At the ML-HSE06 level, TlTiBr<sub>3</sub> in P-1 shows a high-frequency dielectric constant of 4.23.
At the ML-r2SCAN level, Bi<sub>7</sub>Mo<sub>16</sub>WO<sub>56</sub> in P2/c shows a high-frequency dielectric constant of 6.89.
According to ML-HSE06, Sc<sub>2</sub>SbS<sub>5</sub> in P4<sub>1</sub>2<sub>1</sub>2 has a high-frequency dielectric constant of 8.5.
According to ML-r2SCAN, Li2CaGeO4 in I-42m has a high-frequency dielectric constant ε<sub>∞</sub> (r2SCAN) of 3.12.
According to ML-r2SCAN, Ag<sub>2</sub>BaGeSeS<sub>3</sub> in Cm has a high-frequency dielectric constant ε<sub>∞</sub> (r2SCAN) of 6.25.
According to ML-r2SCAN, NaSrP in Pnma has a high-frequency dielectric constant ε<sub>∞</sub> (r2SCAN) of 6.50.
At the ML-r2SCAN level, KIn(CN)<sub>4</sub> in I4<sub>1</sub>/a shows a high-frequency dielectric constant of 2.20.
At the ML-r2SCAN level, K3NdV2O8 in P-3m1 shows a high-frequency dielectric constant of 3.13.
According to ML-r2SCANh, La2MgO4 in P63/m has a high-frequency dielectric constant of 3.61.
According to ML-r2SCAN, Li21Co8Ag3O28 in C2/m has a high-frequency dielectric constant of 6.82.
According to ML-r2SCANh, YSc<sub>3</sub>Al<sub>2</sub>P<sub>6</sub> in P2<sub>1</sub>2<sub>1</sub>2 has a high-frequency dielectric constant of 11.4.
According to ML-r2SCAN+U and HSE06, Ca2MnCdPd2F12 in P-31m has a high-frequency dielectric constant of 2.50.
According to ML-HSE06, HfNiO<sub>3</sub> in P31c has a high-frequency dielectric constant of 4.40.
At the ML-HSE06 level, Ag<sub>2</sub>Ga<sub>2</sub>S<sub>3</sub>Se in C2 shows a high-frequency dielectric constant of 6.05.
At the ML-r2SCAN level, Hg<sub>5</sub>In<sub>2</sub>S<sub>8</sub> in C2 shows a high-frequency dielectric constant of 7.49.
At the ML-r2SCAN and r2SCAN+rVV10 level, Ga<sub>3</sub>AsSe<sub>3</sub> in Pmn2<sub>1</sub> shows a high-frequency dielectric constant of 7.91.
According to ML-r2SCAN, Nd<sub>2</sub>Ag<sub>2</sub>TeC<sub>4</sub>O<sub>14</sub> in P-1 has a high-frequency dielectric constant of 3.45.
At the ML-r2SCAN level, PdGaF<sub>7</sub> in C2/m shows a high-frequency dielectric constant ε<sub>∞</sub> (r2SCAN) of 3.12.
At the ML-r2SCAN level, NdPO<sub>4</sub> in P2<sub>1</sub>/c shows a high-frequency dielectric constant of 3.31.
At the ML-r2SCAN level, CaYIO<sub>6</sub> in P-31c shows a high-frequency dielectric constant ε<sub>∞</sub> (r2SCAN) of 3.34.
At the ML-r2SCAN and r2SCAN+rVV10 level, ZnAlSbTe in Pmc2<sub>1</sub> shows a high-frequency dielectric constant of 9.0.
At the ML-r2SCAN level, Eu<sub>2</sub>Si<sub>3</sub>P<sub>8</sub>Se<sub>6</sub>S<sub>18</sub> in P-4 shows a high-frequency dielectric constant of 5.55.
At the ML-r2SCAN level, glaserite-type K<sub>3</sub>NaCr<sub>2</sub>O<sub>8</sub> shows a high-frequency dielectric constant of 2.78.
At the ML-r2SCAN level, Ra6Np3AlGaSe2S22 in P2/c shows a high-frequency dielectric constant ε<sub>∞</sub> (r2SCAN) of 6.12.